Rough figures, taken from calculations and perturbed at random.

The predicted Ec − ε(+1/0) for the H-Sr pair (H_i–Sr_La) in rhombohedral lanthanum aluminate, using approximate HSE, is 5.2 eV.
If you need the Ec − ε(−1/−3) for a vacancy of Be next to interstitial H in wurtzite BeO (P63mc), approximate HSE gives about 2.01 eV.
The entry for Ge on Ga's site next to Mg on Ga's site in beta-Ga2O3 (C2/m) records the approximate HSE Ec − ε(+1/0) as 3.63 eV.
The approximate HSE Ec − ε(−1/−2) for a Be substitutional on Si (Be_Si) in 4H-silicon carbide is 2.0 eV.
Evaluating the Ec − ε(0/−1) for the Sc-F pair (Sc_Si–F_C) in 4H-silicon carbide with approximate HSE gives 0.12 eV.
For the Ec − ε(+2/0) for the H-As pair (H_i–As_Si) in 4H-silicon carbide (P63mc), the approximate HSE value is about 1.17 eV.
This section concerns the Li-vacancy pair (Li_i–Vac_Ge) in diamond-cubic germanium (Fd-3m) (remark: the atom fills the vacancy), whose Ec − ε(−2/−3) in approximate HSE is 0.1 eV.
For the Ge-F pair (Ge_Ga–F_O) in monoclinic gallium oxide, the Ec − ε(+2/0) expected from approximate HSE is about 0.39 eV.
When C on O's site next to Y on Hf's site in HfZrO4 (Pc, an ordered alloy) is treated with approximate HSE, the Ec − ε(−2/−3) is about 2.04 eV.
The approximate HSE Ec − ε(0/−1) for the Zr-Ti pair (Zr_Al–Ti_Al) in corundum (alumina) is 1.7 eV.
The table lists the approximate HSE Ec − ε(−2/−3) for the O-vacancy pair (O_i–Vac_Si) in beta-silicon nitride (remark: v_Si–O_i(-2) can rearrange into a lower defect; v_Si–O_i can rearrange into a lower defect) as about 2.65 eV.
For the Ec − ε(+2/0) for the vacancy-Zn pair (Vac_Sb–Zn_Ga) in zinc-blende gallium antimonide (F-43m), the approximate HSE value is about 0.63 eV.
Modelling a Si substitutional on Hf (Si_Hf) in HfO2 (hafnium oxide) (Pca21) with approximate HSE, one finds that the Ec − ε(0/−1) is about 1.6 eV.
Our approximate HSE estimate of the Ec − ε(+1/0) for the Te-In pair (Te_Si–In_Si) in c-silicon is about 0.1 eV.
